Estimated by a model fitted to DFT

| Formula | Space group | Case | Method | Remark | Result |
|---|---|---|---|---|---|
| sapphire (Al2O3) | - | Sc at an Al site paired with Y replacing an Al atom | ML-predicted HSE06 | shallow levels aren't counted | transition level above valence band (+1/0) 0.56 eV |
| 4H-SiC | - | Sn at a Si site next to an extra, interstitial C atom | surrogate HSE06 | - | neutral-state association energy -0.09 eV |
| monoclinic HfO2 | - | nearest-neighbor pair of a Ni_i interstitial and a Cu interstitial | ML-HSE06 | - | binding energy (positive if they attract) (between neutral defects) 0.56 eV |
| wurtzite GaN | P63mc | substitutional As on the N site immediately neighbouring substitutional Te on the N site | estimated HSE06 | shallow levels aren't counted | +3/+2 thermodynamic level (from VBM) 0.53 eV |